# ML estimates for real and hypothetical materials (not calculations)

We ran ML-r2SCAN+rVV10 shifted to the HSE06 gap on the yttrium iridium chloride Y6IrCl10 (P-1, triclinic) and found that its long-wavelength refractive-index anisotropy is 0.4. When UMgSrBaN4 (P2/m, monoclinic) is calculated with ML-r2SCAN shifted to the HSE06 gap, the long-wavelength refractive-index anisotropy is 0.14.